Estimates, from a fitted model

Each compound, then its ML-estimated enthalpy of formation [eV/atom]
NbMo$_{0.28}$Cr$_{0.28}$ intermetallic: -0.03
Rb$_3$AsO$_4$: -1.96
Hg$_2$PtO$_4$ (mercury platinum oxide) (Fddd, #70): -0.55
SbPd$_2$: -0.50
Ge$_2$Ru: -0.27
LaSi$_3$ (lanthanum silicide): -0.51
BiTe$_3$ (bismuth telluride): -0.12
TbTaSn2Pt: -0.71
TiIn$_3$ intermetallic: -0.18
Mg$_3$Tl$_3$Sb$_5$ (magnesium thallium antimonide): -0.18
RbSe (rubidium selenide): -1.09
Ba$_{1.88}$Ta$_{14.99}$Os$_{0.01}$O$_{32}$ (barium tantalum osmium oxide): -2.96
AgGa$_5$S$_8$ (silver gallium sulfide): -0.85
Li15CeTl3GeO16: -1.99
Pd$_5$Pb$_3$ intermetallic: -0.34
KWClO$_6$: -1.14